Learned estimates of DFT results for real and hypothetical materials.

With ML-r2SCAN, we obtain for Ir and Si on each other's sites in Ir2YSi2 in I4/mmm (charge: 0) a site-exchange energy for two neighboring atoms of 3.45 eV.
With ML-r2SCAN, we obtain for Pb and Si on each other's sites in PbSiF6 in C2/c (charge: 0) a site-exchange energy for two neighboring atoms of 4.32 eV.
Calculations on Ag and Sb on each other's sites in Y5Ti5AgSb6Pd in P63/mcm (charge: 0) with ML-r2SCAN yield a site-exchange energy for two neighboring atoms of 1.43 eV.
Calculations on Ce and Zn on each other's sites in Zn3Ti14Ce9S20 in Pccm (charge: 0) with ML-r2SCAN yield a site-exchange energy for two neighboring atoms of 3.31 eV.
Calculations on B and Ag on each other's sites in Ag3B2 in P4/mbm (charge: 0) with ML-r2SCAN yield a site-exchange energy for two neighboring atoms of 3.06 eV.
Calculations on Ni and Ge on each other's sites in Ni3Ge in Pmmn (charge: 0) with ML-r2SCAN yield a site-exchange energy for two neighboring atoms of 1.36 eV.
With ML-r2SCAN, we obtain for Mo and As on each other's sites in MoAs2 in Cmc21 (charge: 0) a site-exchange energy for two neighboring atoms of 4.41 eV.
With ML-r2SCAN+rVV10, we obtain for Ga and Te on each other's sites in Ga2Al4Te3S6 in Cc (charge: 0) a site-exchange energy for two neighboring atoms of 3.53 eV.
With ML-r2SCAN, we obtain for Si and Pb on each other's sites in Zn2PbSiN4 in Pmn21 (charge: 0) a site-exchange energy for two neighboring atoms of 1.62 eV.
Calculations on Mn and Pd on each other's sites in PdMn3N in Pm-3m (charge: 0) with ML-r2SCAN yield a site-exchange energy for two neighboring atoms of 1.88 eV.
Calculations on Se and Cs on each other's sites in Cs2GaAlSe4 in C2/c (charge: 0) with ML-r2SCAN+rVV10 yield a site-exchange energy for two neighboring atoms of 2.92 eV.
With ML-r2SCAN, we obtain for Ni and Co on each other's sites in Ni3Co4 in P63/m (charge: 0) a site-exchange energy for two neighboring atoms of 0.09 eV.
With ML-r2SCAN, we obtain for Sn and Sr on each other's sites in Sn4Sr in I4/mmm (charge: 0) a site-exchange energy for two neighboring atoms of 1.40 eV.
With ML-r2SCAN, we obtain for B and Si on each other's sites in Sr2BSi2O7 in P-421m (charge: 0) a site-exchange energy for two neighboring atoms of 0.74 eV.
Calculations on Al and Pd on each other's sites in Al16Pd7Zr6 in Fm-3m (charge: 0) with ML-r2SCAN yield a site-exchange energy for two neighboring atoms of 1.20 eV.
With ML-r2SCAN, we obtain for Ag and Be on each other's sites in BeAg2GeSeS3 in Cm (charge: 0) a site-exchange energy for two neighboring atoms of 0.30 eV.